crystal & space group & case & theory & remark & result \\
\hline
tetragonal Zn$_{5}$Cd$_{11}$Te$_{3}$S$_{10}$O$_{3}$ & P4/nmm & - & ML-r²SCAN+rVV10 & - & bulk modulus B$_{0}$ 64 GPa \\
tetragonal Ti$_{2}$Nb$_{3}$AlGa$_{2}$ & P-4m2 & (104) slab & ML-r2SCAN & - & E$_{vac}$ − E$_{F}$ 4.26 eV \\
cubic Mo$_{6}$Ga$_{2}$C & Fm-3m & - & ML-r²SCAN, quasi-harmonic to first order & - & direction-averaged linear expansion coefficient α$_{L}$(300 K) computed with the r2SCAN functional 6.8 ×10⁻⁶ K⁻¹ \\
I41/amd Sn(110) on Pmmn Cu3Al(100) & - & - & ML-r²SCAN+rVV10 & this method failed a lab check & ideal work of separation (W$_{sep}$) 1.85 J/m² \\
Si$_{1-x}$Ge$_{x}$ (x = 0.9375)/Si$_{1-x}$Ge$_{x}$ (x = 0.875) interface grown on Si$_{0.71875}$Ge$_{0.28125}$(110) & - & - & ML-HSE06 + SOC & this method failed a lab check & valence-band offset (Si$_{0.0625}$Ge$_{0.9375}$ minus Si$_{0.125}$Ge$_{0.875}$) 0.07 eV \\
rhombohedral Ru$_{7}$RhPt$_{2}$ & R3m & - & ML-r2SCAN & - & bulk modulus B$_{0}$ 318 GPa \\
ML PdS$_{2}$ supported on Cu (110) & - & - & ML-r²SCAN+rVV10 with HSE06 band edges & this method failed a lab check & E$_{c}$ − E$_{F}$ at the interface 0.57 eV \\
AlSb/Al$_{0.4375}$Ga$_{0.5625}$As$_{0.25}$Sb$_{0.75}$ interface grown on GaSb(001) & - & - & ML-HSE06 + SOC & this method failed a lab check & conduction-band offset (Al$_{0.4375}$Ga$_{0.5625}$As$_{0.25}$Sb$_{0.75}$ minus AlSb) -0.30 eV \\
F-43m AlP(110) on Pm-3m SrZrO3(100), fit 3 & - & - & ML-r²SCAN+rVV10 with HSE06 band edges & - & valence-band offset (AlP minus SrZrO$_{3}$) 1.99 eV \\
amorphous Nb59Al28Zn9Zr4 oxide & - & - & ML-r²SCAN+rVV10 & a learned potential made the glass & density 4.29 g/cc \\
tetragonal Zn$_{2}$Al$_{2}$S$_{5}$ & I-4m2 & (001) slab, from the bulk band edges & ML-r2SCAN & - & IP 5.69 eV \\
monoclinic Nd$_{2}$Sc$_{13}$Hf$_{15}$N$_{30}$ & C2/m & $\mathrm{V_{N}}^{×}$, N-rich & ML-r2SCAN & - & E$_{form}$ 3.95 eV \\
face-centered cubic magnesium & - & (111) slab & ML-RPBE & - & nitrogen adsorption energy calculated with the RPBE functional -0.41 eV \\
Si$_{48}$N$_{47}$Ge$_{5}$ glass (2.811 g/cm3) & - & - & ML-r²SCAN+rVV10 & a learned potential made the glass & Young modulus 213 GPa \\
amorphous SiO2/HfO2 with an oxide layer of 75% Al and 25% Ag & - & - & ML-r2SCAN & a learned potential made the glass; this method failed a lab check; the HfO2 is largely crystalline & gate threshold voltage shift -0.351 V \\
Al16O23 & C2 & - & ML-r²SCAN+rVV10 & - & estimated electronic band gap 3.90 eV \\
Ge/GaAs$_{0.0625}$P$_{0.75}$Sb$_{0.1875}$ interface grown on Ge(001) & - & - & ML-HSE06 + SOC & this method failed a lab check & valence-band offset (Ge minus GaAs$_{0.0625}$P$_{0.75}$Sb$_{0.1875}$) 0.50 eV \\
SrO-terminated SrTiO$_{3}$ (001)/Ir (111) interface & - & - & ML-r²SCAN+rVV10 with HSE06 band edges & - & E$_{c}$ − E$_{F}$ at the interface 1.84 eV \\
tetragonal HfNi$_{7}$P$_{2}$ & I4/mmm & (110) slab & ML-RPBE & - & RPBE E$_{ad}$(OH) -0.77 eV \\
W(110) on SiC(110) (zinc blende structure) & - & - & ML-r²SCAN+rVV10 with HSE06 band edges & - & E$_{c}$ − E$_{F}$ at the interface 0.52 eV \\
MnTiTe2 & P21/c & (101) surface & ML-r²SCAN+rVV10 & - & specific surface energy 0.33 J/m² \\
monoclinic Ba$_{2}$PuO$_{2}$(AsO$_{4}$)$_{2}$ & C2/m & - & ML-r²SCAN+U and HSE06 & - & ε$_{inf}$ 3.13 \\
Ba7ZrMn12Po6 & Pmm2 & - & ML-r2SCAN & - & bulk modulus B$_{0}$ 32.3 GPa \\
Sn (110)/Mg$_{3}$Sb$_{2}$ (0001), fit 2 & - & - & ML-r²SCAN+rVV10 & this method failed a lab check & ideal work of separation (W$_{sep}$) 0.80 J/m² \\
monoclinic Y$_{12}$Ag$_{5}$Sn$_{2}$As$_{4}$Se$_{7}$ & Cm & - & ML-r2SCAN & - & plasma energy 2.28 eV \\
Ta2O5 & Pbam & neutral Ta vacancy, Ta-rich & ML-r2SCAN & - & E$_{form}$ 15.03 eV \\
orthorhombic Th$_{4}$CaS$_{2}$ & Cmcm & (023) slab & ML-r2SCAN & - & E$_{vac}$ − E$_{F}$ 3.00 eV \\
Rb2Ca3SbSe6Br11 & P-4m2 & - & ML-r²SCAN+rVV10 & without LO-TO splitting & highest-frequency Γ mode without LO–TO splitting 278 cm^-1 \\
Hf$_{0.64}$Ta$_{0.36}$O$_{1.81}$N$_{0.25}$ glass & - & - & ML-r²SCAN+rVV10 & a learned potential made the glass & Young modulus 140 GPa \\
tetragonal Cr$_{2}$Si & I4/mcm & (211) slab & an ML model of the study of adsorption in HSE06+D4 (starting from r²SCAN's structures) & - & adsorption energy of oxygen from HSE06 with the D4 dispersion correction -1.56 eV \\
amorphous B50Zr27Hf23 oxynitride with 40% N & - & - & ML-r²SCAN+rVV10 & a learned potential made the glass & Young modulus 118 GPa \\
tetragonal Ti$_{2}$PtAl$_{8}$ & P4/mmm & - & ML-r2SCAN & - & bulk modulus B$_{0}$ 120 GPa \\